Rough figures, taken from calculations and perturbed at random.

Turning to boron hopping between interstitial positions in hexagonal lanthanum sesquioxide (charge state -1, unpaired electrons: 2) (remark: If the spin changes on the way, to 0 unpaired electrons, the barrier in r2SCAN could be as low as 1.32 eV; If the spin changes on the way, to 0 unpaired electrons, the barrier in HSE06 could be as low as 1.39 eV), the approximate DFT-r2SCAN migration barrier within the (0 0 1) plane amounts to about 1.38 eV.
Density functional theory with approximate DFT-r2SCAN puts the migration barrier height along [1 0 0] for As migration by the interstitial mechanism in HfZrO4 (Pc, ordered ferroelectric, charge +5) at about 2.09 eV.
Question: For magnesium hopping between interstitial positions in diamond-cubic elemental silicon (charge state +2), what is the 3D migration barrier in approximate DFT-HSE06? Answer: about 1.19 eV.
According to approximate DFT-HSE06, the 3D migration barrier for helium hopping between interstitial positions in diamond-cubic germanium (charge state 0) equals about 0.14 eV.
[approximate DFT-r2SCAN] The 3D migration barrier for diffusion of the Ni_Zn-V_Zn complex in zinc-blende ZnS (charge state -2, unpaired electrons: 2) is about 1.2 eV.
For As migration by the vacancy mechanism in InP (F-43m, zinc-blende, on P's site, paired with a vacancy of P, charge -1), approximate DFT-r2SCAN gives the 3D migration barrier as 2.47 eV.
Note that the approximate DFT-HSE06 3D migration barrier for Cu migration by the vacancy mechanism in CaF2 (Fm-3m, fluorite-type, on Ca's site, paired with a vacancy of Ca, charge -2, unpaired electrons: 1) is 1.70 eV.
Approximate DFT-HSE06 predicts the 3D migration barrier for Ar migration by the interstitial mechanism in CaF2 (Fm-3m, fluorite-type, charge 0) to be 0.42 eV.
